compound & space group & theory & minimum unscreened plasma energy over polarizations [eV] \\
\hline
Al3Cu7Rh3 & R-3m & ML-r²SCAN & 4.51 \\
Al18Co25Rh & P42/mnm & ML-r²SCAN & 2.99 \\
Mg12Al9Zn5Fe6N8 & Cm & ML-r²SCAN & 0.84 \\
TiPd8Al2 & Immm & ML-r²SCAN & 3.21 \\